{"formula": "Rb3CuO2", "sg": "P2_1/c", "case": "(10-1)-oriented surface, from the bulk band edges", "xc": "ML-r2SCAN meta-GGA", "ionization potential (IP) [eV]": 1.9}
{"formula": "Mg3ScN3", "sg": "P4/mmm", "case": "(110)-oriented surface, from the bulk band edges", "xc": "ML-HSE06 hybrid DFT", "ionization potential (IP) [eV]": 4.0}
{"formula": "CaAg2Se2", "sg": "P-3m1", "case": "(01-14)-oriented surface, from the bulk band edges", "xc": "ML-HSE06 hybrid DFT", "ionization potential (IP) [eV]": 5.3}
{"formula": "MgZnNI", "sg": "Pnma", "case": "(101)-oriented surface, from the bulk band edges", "xc": "ML-HSE06 hybrid DFT", "ionization potential (IP) [eV]": 6.0}
{"formula": "CrSeO4·5H2O", "sg": "P-1", "case": "(011)-oriented surface, from the bulk band edges", "xc": "ML-HSE06 hybrid DFT", "ionization potential (IP) [eV]": 5.2}
{"formula": "Al2Ga2As2O9", "sg": "P-1", "case": "(1-10) surface, from the bulk band edges", "xc": "ML-HSE06 hybrid DFT", "ionization potential (IP) [eV]": 7.6}
{"formula": "Ba3Ga3N5", "sg": "P-1", "case": "(001)-oriented surface, from the bulk band edges", "xc": "ML-HSE06 hybrid DFT", "ionization potential (IP) [eV]": 2.4}
{"formula": "piemontite (Ca2MnAl2Si3O12(OH))", "case": "(001)-oriented surface, from the bulk band edges", "xc": "ML-r2SCAN+U", "ionization potential (IP) [eV]": 6.1}
{"formula": "Al2SeS", "sg": "R3m", "case": "(11-20)-oriented surface, from the bulk band edges", "xc": "ML-r2SCAN meta-GGA", "ionization potential (IP) [eV]": 5.5}
{"formula": "LiSr3PaO6", "sg": "R-3c", "case": "(11-20)-oriented surface, from the bulk band edges", "xc": "ML-r2SCAN meta-GGA", "ionization potential (IP) [eV]": 3.7}
{"formula": "ScGeS3", "sg": "P-31m", "case": "(2-1-15) surface, from the bulk band edges", "xc": "ML-r2SCAN+rVV10", "ionization potential (IP) [eV]": 6.3}
{"formula": "SrMg2Zr2O7", "sg": "Imm2", "case": "(011)-oriented surface, from the bulk band edges", "xc": "ML-HSE06 hybrid DFT", "ionization potential (IP) [eV]": 6.3}